Surrogate-model predictions

Compound	Theory	Remark	Interfacial work of separation [J/m2]
hexagonal magnesium(101̄0) on a hexagonal yttrium diboride (101̄1) substrate	ML-estimated r2SCAN+rVV10	-	1.74
Pnna BiNbO4(010) on P4/mbm KAlF4(102)	ML-estimated r2SCAN+rVV10	-	0.49
hexagonal titanium diboride (101̄1) on a β-PbF₂(111) substrate	ML-estimated r2SCAN+rVV10	this method failed a lab check: work of separation	1.04
rhombohedral gallium fluoride (011̄2) on a rhombohedral sodium bifluoride (112̄0) substrate	ML-estimated r2SCAN+rVV10	-	1.21
tetragonal silver aluminum selenide (101) on a cubic zinc diselenide (110) substrate	ML-estimated r2SCAN+rVV10	-	0.65
rock-salt thorium monophosphide (100) on an orthorhombic strontium hydride (011) substrate	ML-estimated r2SCAN+rVV10	this method failed a lab check: work of separation	1.01
rhodium(001) on rock salt-type hafnium nitride (110)	ML-estimated r2SCAN+rVV10	this method has passed no lab check, and failed one on pairs that react	5.04
orthorhombic cobalt monoboride (110) on a cubic zinc aluminate (100) substrate	ML-estimated r2SCAN+rVV10	this method failed a lab check: work of separation	2.88
rhombohedral copper gallium oxide (011̄2) on a spinel zinc rhodium oxide (100) substrate	ML-estimated r2SCAN+rVV10	-	1.42
orthorhombic dinickel germanide (001) on an orthorhombic TlAgTe(101) substrate	ML-estimated r2SCAN+rVV10	this method failed a lab check: work of separation	1.84
hexagonal ruthenium(101̄1) on a hexagonal Zr₅Si₃(101̄0) substrate	ML-estimated r2SCAN+rVV10	-	5.22
monoclinic hafnium tritelluride (001) on an orthorhombic titanium monosilicide (001) substrate	ML-estimated r2SCAN+rVV10	-	0.98